Rough figures, taken from calculations and perturbed at random

wurtzite GaN, complex of Ge at a Ga site and substitutional Mn on the Ga sublattice; approximate HSE06; binding energy associated with Ge_Ga(+1) + Mn_Ga(-1) → Ge_Ga–Mn_Ga(0): 0.24 eV
quartz (SiO2) in P3221, nearest-neighbor pair of P at a Si site and B on the Si site; approximate HSE06 (remark: the host may rearrange around B_Si–P_Si(-2)); fixed-charge binding energy (q = -2): -0.56 eV
HfZrO4 in Pc, complex of fluorine in place of one oxygen atom and a vacant zirconium site, an ordered alloy; approximate HSE06 (remark: F_O–v_Zr(+1) can rearrange into a lower defect; the host may rearrange around F_O–v_Zr(+1); the host may rearrange around F_O–v_Zr(0); F_O–v_Zr can rearrange into a lower defect); transition level above valence band (+1/0): 0.54 eV
h-BN, Be on B's site next to Si on B's site; approximate HSE06; neutral binding energy: 3.64 eV